Estimates, from a fitted model

Columns: ML-estimated bandgap [eV]; ML-estimated bulk modulus [GPa]
CaReH9, 3.81 29
CuGa0.53Sb0.47Se2, 1.26 50
AgNbS3, 0.84 90
B4CaEr2O10, 6.71 160
SnTeRu, 0.32 100
Cr1.92Ni0.08Se3, 0.69 64
P-43m Cu3NbS3.47Se0.53, 2.46 45
RbZnAsSe3, 1.88 19